Estimates, from a fitted model

# ML-estimated direct gap E_g^d [electronvolts]; ML-estimated characteristic Debye temperature [K]; ML-estimated energy gap [eV]; ML-estimated formation energy [eV/at.]
GeAl4C4: 2.87, 722, 2.25, -0.15
Mg3NO: 3.85, 802, 3.57, -1.79
In12 P7 Y2: 0.77, 230, 0.49, -0.42
Ge$_{0.6}$Sn$_{0.4}$S: 1.45, 243, 1.37, -0.45
Ni1 Se4 W1: 0.62, 217, 0.46, -0.41